Bi$_{2}$MnO$_{8}$Pt in Cmmm, #65 by ML-DFT-r2SCAN => modulus of rigidity (G) 64 GPa
amorphous Al85Ba15 oxynitride with 14% N by ML-r2SCAN with HSE06's shift (remark: a learned potential made the glass; this method failed a lab check) => predicted Tauc optical gap 4.88 eV
Au$_{3}$Zn on Si(001), with segregated Pt by ML-DFT-r2SCAN => interface energy 0.22 J/m^2
BaCa$_{3}$Ge$_{2}$ in Pmc2$_{1}$, #26, As-for-Ge substitution by ML-DFT-HSE06 (remark: further charges may be stable) => transition level ε(+1/0) measured from the VBM 0.67 eV
CaO$_{9}$W$_{3}$ in P2$_{1}$/m, #11 by ML-DFT-HSE06 => predicted band gap 0.00 eV
melt-quenched amorphous Zr-Bi-O (cation ratio Zr:Bi = 53:47) by ML-r2SCAN+rVV10 (remark: a learned potential made the glass) => energy of formation -2.64 eV per atom
Mg$_{2}$O$_{10}$P$_{2}$U in C2/m, #12 by ML-r2SCAN and HSE06 => high-frequency dielectric constant 2.86
WBe in I41/amd, (112) surface by ML-DFT-r2SCAN => H$_{2}$O adsorption energy (r2SCAN) -0.98 eV